Learned estimates of DFT results for real and hypothetical materials (not first-principles results).

When VRhSn (P-62c) is calculated with ML-r²SCAN, the shear modulus is 53 GPa.
We ran ML-r2SCAN, with HSE06's ε∞ on NdGd3Ge4O14 (R-3m) and found that its static permittivity is 19.4.
We ran ML-HSE06 on MgMn2(PO4)2 (P-1) and found that its predicted band gap is 4.98 eV.
We ran ML-r²SCAN on La3Ga2In (Cmmm) and found that its predicted band gap is 0.00 eV.
When the V(O)[0] defect in SrLa3Ga2Ir2O12 (P1) (O-rich) is calculated with ML-r²SCAN, the defect formation energy is 3.68 eV.
We ran ML-HSE06 + spin-orbit coupling on In0.375Ga0.625As/Al0.5625Ga0.4375As0.375Sb0.625 on InP(110) (remark: this method failed a lab check) and found that its electron barrier from the first layer into the second is 0.97 eV.
When a-Si0.77Al0.21Ti0.02OxNy (N/(N+O) = 0.09) is calculated with ML-r²SCAN (remark: a learned potential made the glass), the formation energy is -2.75 eV/atom.
When Pd3IrB (Pm-3m) is calculated with ML-r²SCAN, the predicted band gap is 0.00 eV.
We ran ML-r²SCAN on GaAs(001) covered by Hf2Si and found that its interface energy is 0.53 J/m².
When Tl(0001) on BeO(10−10) (wurtzite structure) is calculated with ML-r2SCAN+rVV10 with HSE06 band edges, the electron barrier is 4.68 eV.
When a-Ta2O5-ZrO2-Al2O3 (42.6 mol% Ta2O5 and 12.4 mol% Al2O3, balance ZrO2) is calculated with ML-r²SCAN (remark: a learned potential made the glass), the predicted gap with tail states is 3.68 eV.
We ran an ML model of a learned potential on a-As20S62Sb12Se6 and found that its density is 3.30 g/cm³.